ML estimates for real and hypothetical materials (not first-principles results)

[ML-r2SCAN shifted to the HSE06 gap + spin-orbit coupling] AgBiOTe (P6_3mc): energy at which direct absorption first reaches 10 per micrometre = 1.3 eV
[ML-r2SCAN+U shifted to the HSE06 gap] LiV2ClOF5 (Pmn2_1): energy at which direct absorption first reaches 10 per micrometre = 2.5 eV
[ML-r2SCAN+U+rVV10 shifted to the HSE06 gap] Cs2Rb2Be3Zn3Br4Cl12 (P-1): energy at which direct absorption first reaches 10 per micrometre = 6.6 eV
[ML-r2SCAN+U shifted to the HSE06 gap] BaMn2CrSn2O9 (C2): energy at which direct absorption first reaches 10 per micrometre = 3.0 eV
[ML-r2SCAN shifted to the HSE06 gap] CaPbGeO4 (P212121): energy at which direct absorption first reaches 10 per micrometre = 4.9 eV
[ML-r2SCAN+rVV10 shifted to the HSE06 gap] C19H12ClN (P-1): energy at which direct absorption first reaches 10 per micrometre = 3.2 eV
[ML-r2SCAN+rVV10 shifted to the HSE06 gap] Rb2BaPa2Se7 (I4/mmm): energy at which direct absorption first reaches 10 per micrometre = 2.4 eV
[ML-r2SCAN shifted to the HSE06 gap] K3LiAg2O8 (C2/m): energy at which direct absorption first reaches 10 per micrometre = 2.4 eV